Machine-learning estimates, not calculations

compound; functional; remark; work of separation [J/m²]
F-43m CdS(110) on Fd-3m ZnAl2O4(110); ML-predicted r2SCAN+rVV10; -; 0.99
orthorhombic InI(010)/cubic InSb(110); ML-predicted r2SCAN+rVV10; -; 0.29
cubic HfN(100)/cubic KTaO3(110); ML-predicted r2SCAN+rVV10; this method failed a lab check: work of separation; 1.84
cubic CdTe(110)/rhombohedral RbLaS2(10-14); ML-predicted r2SCAN+rVV10; -; 0.43
orthorhombic K2S3(010)/trigonal GeO2(10-11); ML-predicted r2SCAN+rVV10; -; 0.88
Pm-3n Nb3Au(111) on R-3m TlBiS2(0001); ML-predicted r2SCAN+rVV10; this method failed a lab check: work of separation; 1.86
P-3m1 AgScSe2(0001) on P-6m2 InSe(0001); ML-predicted r2SCAN+rVV10; -; 0.56
B27-TiB(001)/hexagonal TiB2(10-11); ML-predicted r2SCAN+rVV10; -; 3.79
cubic Si(100)/antiperovskite K3AuO(100); ML-predicted r2SCAN+rVV10; -; 1.3
P-4m2 Si3Ge(110) [diamond structure (100)] on I-42d CaGeN2(001); ML-predicted r2SCAN+rVV10; -; 2.74
cubic ErSb(100)/cubic ScPdSb(100); ML-predicted r2SCAN+rVV10; this method failed a lab check: work of separation; 1.84
trigonal Ge2As2Te5(0001)/hexagonal CdS(10-10); ML-predicted r2SCAN+rVV10; -; 0.29